Ta₂RhSe₆ in P4̄m2, No. 115 was studied in ML-r2SCAN+rVV10, where its formation energy equals -0.75 eV per atom. La₄Zr₉Ti₃S₁₅O₁₅ in P1, No. 1 was studied in ML-DFT-r2SCAN, where its formation energy equals -2.83 eV per atom. Within ML-DFT-r2SCAN, YW2B2 in I4/mmm is found to have a formation energy of -0.35 eV per atom. Ti₂BC in Cmcm, No. 63 was studied in ML-DFT-r2SCAN, where its formation energy equals -0.94 eV per atom. Within ML-r2SCAN+rVV10, Sb₂₀H₁₄Cl₆Hg₃N₄ in P1̄, No. 2 is found to have a formation energy of -0.30 eV per atom. Within ML-r2SCAN+rVV10, NdHo₃CdSe₆ in Cmcm, No. 63 is found to have a formation energy of -1.92 eV per atom. Within ML-DFT-r2SCAN, NaHP₂O₆ in Pca2₁, No. 29 is found to have a formation energy of -2.13 eV per atom. Within ML-DFT-r2SCAN, Ta10Ti3C3N6 in C2/m is found to have a formation energy of -1.14 eV per atom. Ag₂W₆B₉ in P6̄2m, No. 189 was studied in ML-DFT-r2SCAN, where its formation energy equals -0.19 eV per atom. Within ML-DFT-r2SCAN, NiAlSe in P4̄, No. 81 is found to have a formation energy of -0.49 eV per atom. Nb₂Ge in P6̄2m, No. 189 was studied in ML-DFT-r2SCAN, where its formation energy equals -0.41 eV per atom. PrHoNiSb₆ in C2/m, No. 12 was studied in ML-DFT-r2SCAN, where its formation energy equals -0.64 eV per atom. Sr₂YbH₂Cl₂F₂ in Cmce, No. 64 was studied in ML-DFT-r2SCAN, where its formation energy equals -2.55 eV per atom. Within ML-DFT-r2SCAN, SrSb2O6 in P-31m is found to have a formation energy of -2.09 eV per atom. NaCaI3 in R-3 was studied in ML-r2SCAN+rVV10, where its formation energy equals -1.69 eV per atom. Within ML-DFT-r2SCAN, BaSr₃CaGe₄ in P2₁/c, No. 14 is found to have a formation energy of -0.70 eV per atom. TbY₅Mn₂Al₂C₂ in P6₃mc, No. 186 was studied in ML-DFT-r2SCAN, where its formation energy equals -0.37 eV per atom. C₂₀H₄₀CuN₆O₆ in P1̄, No. 2 was studied in ML-r2SCANh, where its formation energy equals -0.31 eV per atom. Within ML-DFT-r2SCAN, NaLu(NH2)4 in C2/c is found to have a formation energy of -0.59 eV per atom. Ca₈InGa₃Ge₄ in P2₁/m, No. 11 was studied in ML-DFT-r2SCAN, where its formation energy equals -0.66 eV per atom. Within ML-DFT-r2SCAN, Sr21Nd6O26 in I4/mmm is found to have a formation energy of -2.92 eV per atom. Ge₄Rh₄SnSb₃ in P4̄3m, No. 215 was studied in ML-DFT-r2SCAN, where its formation energy equals -0.32 eV per atom. Within ML-DFT-r2SCAN, Zr3Ti2Rh3 in P63/mcm is found to have a formation energy of -0.70 eV per atom. Within ML-DFT-r2SCAN, Zn₅Cu₄Bi₄B₂Pd₂₃ in I4/mmm, No. 139 is found to have a formation energy of -0.28 eV per atom. Ca₂₁Zr₇Bi₄ in Cmcm, No. 63 was studied in ML-DFT-r2SCAN, where its formation energy equals -0.24 eV per atom. Rb₂KOsO₄ in I4/mmm, No. 139 was studied in ML-DFT-r2SCAN, where its formation energy equals -1.50 eV per atom. Within ML-DFT-r2SCAN, CaNiAl₄Ge₂ in P4/mmm, No. 123 is found to have a formation energy of -0.46 eV per atom. Zr4NbZn2Ni4Ir9 in I4/mmm was studied in ML-DFT-r2SCAN, where its formation energy equals -0.67 eV per atom. Within ML-DFT-r2SCAN, GaMo₃N₅ in P31m, No. 157 is found to have a formation energy of -0.46 eV per atom. LiBO2 in I-42d was studied in ML-r2SCAN+rVV10, where its formation energy equals -2.60 eV per atom. Within ML-DFT-r2SCAN, Y₂₁Zn₂O₂₈ in P2₁/m, No. 11 is found to have a formation energy of -3.49 eV per atom. Within ML-DFT-r2SCAN, TiCrSiGe3 in P-31m is found to have a formation energy of -0.15 eV per atom.